Estimates for ideal, clean interfaces

## Na(111) [Im-3m]/YAg(111) [Pm-3m] junction
ML-predicted r²SCAN+rVV10 results
W_sep: 1.19 J/m2

## BaTiO3(110) [P4mm]/BaSnO3(110) [Pm-3m] junction
ML-predicted r²SCAN+rVV10 results
W_sep: 3.1 J/m2

## TiB2(0001) [P6/mmm]/CdTe(111)B [F-43m] junction
ML-predicted r²SCAN+rVV10 results
remark: this method failed a lab check: work of separation
W_sep: 2.85 J/m2

## Ta(100) [Im-3m]/CaZnF4(001) [I41/a] junction
ML-predicted r²SCAN+rVV10 results
remark: this method failed a lab check: work of separation
W_sep: 1.74 J/m2

## ScPt(110) [Pm-3m]/Na2Se(111) [Fm-3m] junction
ML-predicted r²SCAN+rVV10 results
remark: this method failed a lab check: work of separation
W_sep: 0.53 J/m2

## P(010) [Cmce]/CaBr2(110) [Pnnm] junction
ML-predicted r²SCAN+rVV10 results
W_sep: 0.18 J/m2

## VB2(10-12) [P6/mmm]/PbS(100) [Fm-3m] junction
ML-predicted r²SCAN+rVV10 results
remark: this method failed a lab check: work of separation
W_sep: 2.43 J/m2

## Ni2Si(001) [Pnma]/ZnO2H2(001) [P212121] junction
ML-predicted r²SCAN+rVV10 results
remark: this method failed a lab check: work of separation
W_sep: 1.51 J/m2